Surrogate-model predictions

Compound  System  Theory  Remark  Charge transition level (+3/+2) below the conduction band minimum [eV]
wurtzite GaN  single O interstitial in the first coordination shell of interstitial Mn  estimated HSE06  shallow levels aren't counted  2.59